Machine-learning estimates for materials that may not exist (not simulated directly).

When Pt5SiZn2 (Pbam) is calculated with ML-r²SCAN, the bulk modulus is 218 GPa.
We ran ML-r²SCAN+U+rVV10 and HSE06 on CrF7Mo (C222_1) and found that its electronic permittivity is 2.7.
We ran ML-r²SCAN on amorphous SiO2/HfO2 with an oxide layer of 75% Ho and 25% Sn (remark: a learned potential made the glass; this method failed a lab check; the HfO2 is largely crystalline) and found that its threshold shift is -0.28 V.
When a Sb dopant on a Ge site in ordered Ge0.9Si0.1 (R3m) is calculated with ML-HSE (remark: further charges may be stable), the transition level above valence band (+1/0) is 0.8 eV.
We ran ML-r²SCAN+rVV10 with HSE06 band edges on PtIn2(110) on top of AlPO4(0001) (remark: this method failed a lab check) and found that its electron barrier is 3.4 eV.
When the (10-11) surface of Mn2GeC (P63/mmc) is calculated with ML-r²SCAN, the work function is 4.4 eV.
When Ba3O9Rh2Sn (P6_3/mmc) is calculated with ML-HSE, the predicted band gap is 0.7 eV.
We ran ML-r²SCAN on La4SiO8 (Pnma) and found that its mean electron mass is 2.4 m_e.
We ran an ML model of a dielectric-dependent hybrid + SOC on the β-Al0.75In0.5Ga0.75O3/β-AlGaO3 interface on β-Al0.5Ga1.5O3(−201) (remark: this method failed a lab check) and found that its hole barrier from the first layer into the second is 0.6 eV.
We ran ML-HSE06 + SOC on the MgSe0.8125Te0.1875/In0.8125Al0.1875As0.25P0.75 interface on Zn0.9375Mg0.0625Te(110) (remark: this method failed a lab check) and found that its hole barrier from the first layer into the second is -1.1 eV.
We ran an ML model of the study of a defect (r²SCAN, against HSE06's band edges) on a Cd dopant on an Al site in ordered Ga0.875Al0.125As (F-43m) (remark: further charges may be stable) and found that its defect's formation energy in mid-gap, under the growth that favours it is 0.4 eV.
When an As2SrZn2(10-10) slab (P-3m1) is calculated with ML-r²SCAN+rVV10, the ionization energy is 3.2 eV.
When germanium-arsenic-selenium glass (11 at.% Ge, 23 at.% As and 66 at.% Se) is calculated with ML-r²SCAN+D3 (remark: a learned potential made the glass), the predicted gap without tail states is 1.8 eV.
We ran ML-r²SCAN on a film of Fe3Pt on CdSe(0001) and found that its interface energy is 1.7 J/m².
We ran ML-r²SCAN on AlC2Sc3 (P6_3/mmc) and found that its energy of formation is -0.5 eV/atom.
We ran ML-r²SCAN on the a-SiO2/a-HfO2 heterostructure with a ternary oxide interlayer of 75 cation% Lu and 25 cation% Pm (remark: a learned potential made the glass; this method failed a lab check; the HfO2 is largely crystalline) and found that its threshold shift is -0.31 V.
We ran ML-r²SCAN on aluminum-hafnium-tungsten-phosphorus glass (54 at.% Al, 8 at.% Hf, 8 at.% W and 30 at.% P) (remark: a learned potential made the glass) and found that its density is 5.2 g/cm³.
We ran ML-r²SCAN with HSE06 band edges on a film of Co2Si on Si(111), with interfacial Au (remark: this method failed a lab check) and found that its electron barrier is 0.6 eV.
We ran ML-r²SCAN on Ag2BeO4Sn (I-4) and found that its mean linear thermal expansion at 300 K is 8 ppm/K.
When Pt3W on amorphous ZrO2 is calculated with ML-r²SCAN (remark: a learned potential made the glass), the unrelaxed work of separation is 1.9 J/m².
When a Ba2Ga3Pd(102) slab (Fmmm) is calculated with ML-RPBE, the adsorption energy of N by RPBE is 0.0 eV.
We ran ML-r²SCAN on B13Be3N15 (R3m) and found that its predicted band gap is 4.1 eV.
We ran ML-r²SCAN+rVV10 on the (010) surface of Zr3C2 (Immm) and found that its surface energy is 2.0 J/m2.
When NbGa on amorphous ZrO2 is calculated with ML-r²SCAN (remark: a learned potential made the glass), the unrelaxed work of separation is 1.4 J/m².